crystal	symmetry	system	method	remark	result
Sr3La6Fe6Si8Ge4	C2, no. 5	-	ML-DFT-r2SCAN	-	shear modulus μ 41.2 GPa
YAsSe	Pnma, no. 62	selenium vacancy (v(Se)) diffusion, path: the easiest	ML-r2SCAN on a learned potential's paths	-	barrier height for migration 1.57 eV
IrCu3Zn4	Pmma, no. 51	(101)-oriented surface	ML-DFT-r2SCAN	-	surface formation energy 1.47 J/m2
Nb2CS2 contact to 1L-ZrSe2	-	-	ML-r2SCAN+rVV10 with HSE06 band edges	this method failed a lab check	Ec − EF at the interface 0.74 eV
LaYIn3Ni4	P3m1, no. 156	(10-13)-oriented surface	ML-DFT-r2SCAN	-	workfunction 3.61 eV
a-Ta0.6Nd0.4O2.1 gate dielectric on GaN	-	-	ML-r2SCAN with hybrid band edges	a learned potential made the glass; this method failed a lab check; 4f levels left out	ΔEc (insulator relative to the semiconductor) 1.64 eV
Mg2ZnS3	P6_3/mcm, no. 193	-	ML-DFT-r2SCAN	-	optical dielectric constant 5.04
Ba2HfB2O7	C2/c, no. 15	(100)-oriented surface	an ML model of the study of adsorption in HSE06 (starting from r2SCAN's structures)	-	fluorine adsorption energy calculated with the HSE06 hybrid functional 1.41 eV
Ag7Au11In2	Pmm2, no. 25	neutral missing gold atom, Au-rich	ML-DFT-r2SCAN	-	E_f 0.33 eV
SrAg2SnSe4	I-42m	-	ML-DFT-r2SCAN	-	shear modulus μ 10.8 GPa
Fr2KInF6	Fm-3m, no. 225	-	ML-DFT-r2SCAN	-	enthalpy of formation -3.01 eV per atom
SiO2 (silicon(IV) oxide)	Cmc2_1, no. 36	substitutional phosphorus on the silicon site	ML-DD-RSH-CAM	further charges may be stable	charge-state transition level (+1/0) referenced to the VBM 8.00 eV
Dy5S4	R-3m, no. 166	-	ML-DFT-r2SCAN	-	shear modulus μ 40.6 GPa
Rb3SrCe2O6	C2/m, no. 12	-	ML-r2SCAN+U	-	plasma frequency 0.28 eV
Ti4VB6	P2/m	-	ML-DFT-r2SCAN	-	plasma frequency 3.50 eV
ScW2Re2C4	P3m1	(11-20) surface	ML-DFT-r2SCAN	-	workfunction 4.42 eV